crystal	space group	method	remark	estimated bandgap [eV]
I2O2Sr3	C2/m	ML-HSE06 hybrid DFT	-	4.1
Ba2BiTaO6	Pn-3	ML-HSE06 hybrid DFT	-	3.4
GaRu	P213	ML-DD-r2SCANH with spin-orbit coupling	-	0.5
GaSbSe3	R3m	ML-HSE06 hybrid DFT	-	0.8
ZrAs2O7	C2/c	ML-DD-r2SCANH with spin-orbit coupling	-	7.6
CaNa2O6Os	P21/c	ML-HSE06 hybrid DFT	-	2.2
AgCuEr2O4	Pmmn	ML-HSE06 hybrid DFT	4f levels left out	3.2
AgEu2Ga3O6	P63/mmc	ML-HSE06 hybrid DFT	-	0.1
C2H10F10N2Np2	C2/c	ML-HSE06 hybrid DFT	-	3.7
ordered Zr0.9375Ti0.0625O2	P1	ML-HSE06 hybrid DFT	-	4.8
CuC2O4·3H2O	Pcca	ML-HSE06 hybrid DFT	-	4.3
Cs2H3IMg	F-43m	ML-HSE06 hybrid DFT	-	4.3
Ag5AsSe6Te2Y	P-6m2	ML-HSE06 hybrid DFT	-	0.0
Ag3LiS4Zr	Cm	ML-HSE06 hybrid DFT	-	2.2
Hf2B3Bi	P-3m1	ML-HSE06 hybrid DFT	-	0.0
Se22WZr11	P-3m1	ML-HSE06 hybrid DFT	-	0.0
CuHg2InTe4	Pmn21	ML-HSE06 hybrid DFT	-	0.5
Ag2MgSnTe4	I-4	ML-G0W0 with spin-orbit coupling	-	1.0
La2O9Pb3	P-43m	ML-HSE06 hybrid DFT	-	1.6
MnNa4O6Sn	C2	ML-HSE06 hybrid DFT	-	3.9
Mg4PbS6	Cc	ML-HSE06 hybrid DFT	-	2.2
Au2BiRh16Sc3	R-3m	ML-HSE06 hybrid DFT	-	0.0
F8Ni2Sr	C2	ML-HSE06 hybrid DFT	-	2.9
FNa4O4V	Pc	ML-HSE06 hybrid DFT	-	5.3
Hg2NiF6	P-3	ML-HSE06 hybrid DFT	-	2.8
Ge3O32Pb4Ti9	P2	ML-HSE06 hybrid DFT	-	3.0
NaO9S2V	P-3	ML-HSE06 hybrid DFT	-	2.8
Be2GeO4	Pmn21	ML-HSE06 hybrid DFT	-	6.1
AuBaPrS3	Cmcm	ML-HSE06 hybrid DFT	4f levels left out	2.4
Ge3MgPt4Y2	P-4m2	ML-HSE06 hybrid DFT	-	0.0
Rb3HfO5	Cmcm	ML-HSE06 hybrid DFT	-	2.4
O6SiSn2	Cmm2	an ML model of an optimally tuned hybrid with spin-orbit coupling	-	4.3